Task: estimate the ML-r²SCAN+rVV10 result for the (001) surface of Pd4SiP in Pnma.
Answer: work function 4.91 eV

Q: What does ML-r²SCAN give for the (001) facet of tetragonal Fe1 Sc5 Sn2 in I4/mcm, No. 140?
A: The work function is 3.64 eV.

Task: estimate the ML-r²SCAN result for the (001) surface of Ti3Rh2Pd in Immm.
Answer: work function 4.11 eV

Task: estimate the ML-r²SCAN result for the (10-17) facet of rhombohedral Au3 Cu6 Ge3 Y5 in R-3m, No. 166.
Answer: work function 3.65 eV

Q: What does ML-r²SCAN+rVV10 give for the (101) facet of tetragonal Cu4 Rh1 in I4/m, No. 87?
A: The work function is 4.68 eV.

Q: What does ML-r²SCAN give for the (001) surface of BaIr2Al2 in P4/nmm?
A: The work function is 1.91 eV.

Q: What does ML-r²SCAN+rVV10 give for the (02-21) facet of trigonal Ga3 Ni2 Sc9 in P-3m1, No. 164?
A: The work function is 3.42 eV.

Task: estimate the ML-r²SCAN result for the (11-20) facet of trigonal Ga2 In1 Rh3 in P-3m1, No. 164.
Answer: work function 4.79 eV

Task: estimate the ML-r²SCAN result for the (100) surface of CaAu4As in F-43m.
Answer: work function 4.35 eV

Q: What does ML-r²SCAN+rVV10 give for the (110) surface of LiMgPtSb in F-43m?
A: The work function is 3.50 eV.

Q: What does ML-r²SCAN give for the (01-11) facet of trigonal C4 Re2 Sc1 W2 in P-3m1, No. 164?
A: The work function is 4.21 eV.

Q: What does ML-r²SCAN give for the (10-10) facet of hexagonal O6 Rh1 Sr2 Ti1 in P6_3/mmc, No. 194?
A: The work function is 4.60 eV.